Machine-learning estimates, not calculations

## rhombohedral Ti8C5(01-12) on cubic TaN(100)
ML-predicted r2SCAN+rVV10 results
work of interfacial separation: 4.7 J m⁻²

## cubic LaNi2(110) on β-TeO3(01-12)
ML-predicted r2SCAN+rVV10 results
remark: this method failed a lab check: work of separation
work of interfacial separation: 5.1 J m⁻²

## orthorhombic ScGe(001) on orthorhombic V2B3(111)
ML-predicted r2SCAN+rVV10 results
work of interfacial separation: 2.5 J m⁻²

## I41/a CaWO4(112) on P-1 Ca2V2O7(101)
ML-predicted r2SCAN+rVV10 results
work of interfacial separation: 0.9 J m⁻²

## P4/nmm TaMoN(001) on Fm-3m NaF(100)
ML-predicted r2SCAN+rVV10 results
remark: this method failed a lab check: work of separation
work of interfacial separation: 1.6 J m⁻²

## bcc Mo(100) on cubic MnS(100)
ML-predicted r2SCAN+rVV10 results
remark: this method failed a lab check: work of separation
work of interfacial separation: 2.3 J m⁻²

## cubic ZrC(100) on orthorhombic V3B4(001)
ML-predicted r2SCAN+rVV10 results
work of interfacial separation: 3.8 J m⁻²

## orthorhombic Gd3NbO7(010) on orthorhombic Ge2ON2(110)
ML-predicted r2SCAN+rVV10 results
work of interfacial separation: 1.6 J m⁻²

## trigonal HfS2(0001) on tetragonal Cu2HgGeS4(110)
ML-predicted r2SCAN+rVV10 results
work of interfacial separation: 0.2 J m⁻²

## tetragonal ZnSiAs2(110) on monoclinic Cu2SnS3(010)
ML-predicted r2SCAN+rVV10 results
work of interfacial separation: 1.6 J m⁻²

## rhombohedral Sb(0001) on cubic YMg(110)
ML-predicted r2SCAN+rVV10 results
work of interfacial separation: 1.4 J m⁻²

## ε-ZnO2H2(001) on β-CdUO4(010)
ML-predicted r2SCAN+rVV10 results
work of interfacial separation: 0.7 J m⁻²